ML estimates for materials that may not exist.

formula; symmetry; system; method; remark; ionization potential [eV]
monoclinic InNb3O9(001) surface; No. 11; from the bulk band edges; ML-r2SCAN meta-GGA; -; 7.65
orthorhombic Na3Cu6Te2As3S14(110) surface; No. 31; from the bulk band edges; ML-r²SCAN+rVV10; -; 5.14
rhombohedral ordered Mg0.5Zn0.5Se(11-20) surface; No. 160; from the bulk band edges; ML-r²SCAN+rVV10; -; 6.15
hexagonal LiGdBr2Cl2(10-10) surface; No. 186; from the bulk band edges; ML-HSE06 hybrid DFT; -; 8.50
orthorhombic SnIn2S4(001) surface; No. 62; from the bulk band edges; ML-r2SCAN meta-GGA; -; 5.82
Cs3Y2I9; P-3m1; (0001) surface, from the bulk band edges; ML-r2SCAN meta-GGA; -; 6.01
monoclinic Ca2ZnSi2O7(001) surface; No. 15; from the bulk band edges; ML-r2SCAN meta-GGA; -; 6.95
ZnHfWO6; P-421m; (201) surface, from the bulk band edges; ML-HSE06 hybrid DFT; -; 8.35
rhombohedral As2O2S(01-15) surface; No. 166; from the bulk band edges; ML-r²SCAN+rVV10; -; 5.53
triclinic Ba2Mg3GeTeN5(111) surface; No. 2; from the bulk band edges; ML-r2SCAN meta-GGA; -; 3.17
tetragonal HgGa2SiAs4(001) surface; No. 121; from the bulk band edges; ML-r²SCAN+rVV10; -; 4.87
orthorhombic Tb6PtPb2S3O12(221) surface; No. 58; from the bulk band edges; ML-HSE06 hybrid DFT; 4f levels left out; 5.49
Sr4Cu2O7; P21/c; (100) surface, from the bulk band edges; ML-r2SCAN meta-GGA; -; 3.47
rhombohedral Ba3SrV2NiO10(0001) surface; No. 160; from the bulk band edges; ML-HSE06 hybrid DFT; -; 5.12
tetragonal Sr2TaN3(101) surface; No. 96; from the bulk band edges; ML-r2SCAN meta-GGA; -; 3.33
monoclinic CeScO3(001) surface; No. 12; from the bulk band edges; ML-HSE06 hybrid DFT; -; 4.25
CaMnO2; P-421m; (001) surface, from the bulk band edges; ML-HSE06 hybrid DFT; -; 3.85
monoclinic ZnAs2(011) surface; -; from the bulk band edges; ML-r2SCAN meta-GGA; -; 4.60
rhombohedral MgSi10C10(10-11) surface; No. 160; from the bulk band edges; ML-r2SCAN meta-GGA; -; 5.39
Zn2Ga2SbAsTe2; P-1; (101) surface, from the bulk band edges; ML-r²SCAN+rVV10; -; 4.95
monoclinic NaVO(PO4); No. 14; (001) surface plane, from the bulk band edges; ML-r²SCAN+U; -; 5.93
orthorhombic Ho2ZrS5(201) surface; No. 62; from the bulk band edges; ML-r2SCAN meta-GGA; 4f levels left out; 5.71
trigonal Mg6Cd2SeS7(01-12) surface; No. 156; from the bulk band edges; ML-r²SCAN+rVV10; -; 5.89
tetragonal Li3BeSnP5(113) surface; No. 115; from the bulk band edges; ML-r2SCAN meta-GGA; -; 4.61
tetragonal Cs2RbTaPo4(100) surface; No. 121; from the bulk band edges; ML-r²SCAN+rVV10; -; 4.67
tetragonal AuAs15(310) surface; No. 86; from the bulk band edges; ML-HSE06 hybrid DFT; -; 5.21
monoclinic BiY3Se6(10-1) surface; No. 11; from the bulk band edges; ML-r2SCAN meta-GGA; -; 5.54
CoNpF6; C2/m; (001) surface, from the bulk band edges; ML-HSE06 hybrid DFT; -; 8.04
triclinic Y2SiTe4O13(211) surface; No. 1; from the bulk band edges; ML-HSE06 hybrid DFT; -; 7.29
monoclinic K2CuMn2(SH)S3(10-1) surface; No. 8; from the bulk band edges; ML-HSE06 hybrid DFT; -; 4.84
monoclinic TiB2S5(20-1) surface; No. 15; from the bulk band edges; ML-HSE06 hybrid DFT; -; 6.54
Ag2CaZr2F14; C2/m; (100) surface, from the bulk band edges; ML-r2SCAN meta-GGA; -; 8.28